Estimated by a model fitted to DFT

According to surrogate DFT-r2SCAN, diffusion of interstitial O in 4H-carborundum (P6_3mc) (doubly positive) has a migration barrier of 3.02 eV.